Estimates, from a fitted model

Columns: ML-estimated highest Γ-point phonon frequency [cm⁻¹]; ML-estimated formation enthalpy [eV/at.]; ML-estimated melting temperature T_m [K]
Ba2NaTe0.04W0.96O6: 837, -2.78, 1949
Co6Au5Br7 (Pa-3): 285, -0.30, 893
K3WO8: 908, -1.43, 898
I4Re: 225, -0.12, 686
InZnVSe5: 337, -0.66, 1101
Nd2Li4Ni2W4Se19: 363, -0.86, 1145
PdCl4: 427, -0.41, 386
RbSiSeN: 1218, -1.08, 949